Q: What does ML-r2SCAN give for amorphous Ge39As33Se28 (remark: a learned potential made the glass)?
A: The static dielectric constant is 18.9.